# Approximate values from a learned model for known or invented materials (not first-principles results)

ML-r2SCAN meta-GGA gives Bi2Sc3HfC [I4/mmm] a vl of 4.1 km/s.